Properties predicted by machine learning for materials that may not exist (not simulated directly)

When amorphous In67Al13Ge10Si10 oxide is calculated with ML-r²SCAN+rVV10 (remark: a learned potential made the glass), the formation energy E_f is -2.1 eV/atom.